# ML estimates for known or invented materials

crystal  space group  theory  result
Sc2AuAl3  R-3m  ML-r²SCAN  mean atomic volume 18 Å³ per atom
IrPdSn  No. 216  ML-r²SCAN  interband ε$_2$ at 0.75 eV 28
TaPdNi$_4$  No. 216  ML-r²SCAN  reflectivity for light of wavelength 633 nm 63 %
Mg9Ga3Co3Ir  P3m1  ML-r²SCAN  maximum local magnetic moment 1.6 Bohr magnetons
La$_3$Pt$_4$Ni  No. 139  ML-r²SCAN  interband ε$_2$ at 1.5 eV 23
BaCaCuO$_3$  No. 12  ML-HSE06  refraction index 2.1
GdY$_3$Br$_{10}$  No. 62  ML-r²SCAN+rVV10  energy distance to the next-lowest conduction band with the same spin orientation 0.0 eV
Ba$_3$LaAu  No. 8  ML-r²SCAN  elastic stiffness C44 8 GPa
Ba$_3$B$_2$HfO$_8$  No. 164  ML-r²SCAN  cohesive energy per atom 6.6 eV per atom
NaErZnTe3  Cmcm  ML-r²SCAN+rVV10 shifted to the HSE06 gap  threshold energy for direct absorption of 1 per micrometer 2.2 eV
Ge/Si0.40625Ge0.59375 on Si0.71875Ge0.28125(001)  -  ML-HSE06 + SOC  predicted band gap E$_g$ of the first layer 0.6 eV
BeZrN2  Pna21  ML-r²SCAN  maximum thickness-shear electromechanical coupling coefficient k² 13 %
MnFePtW  No. 115  ML-r²SCAN  Poisson coefficient 0.31
Pr3AlSi3  Cmcm  ML-r²SCAN  reflectivity for light of wavelength 550 nm 48 %
Ni26Bi4Sb6Pt2Rh  P4/mmm  ML-r²SCAN  reflectivity for light of wavelength 650 nm 64 %
Bi$_6$TeO$_{12}$  No. 148  ML-r²SCAN + SOC  conduction-electron spin splitting 0 meV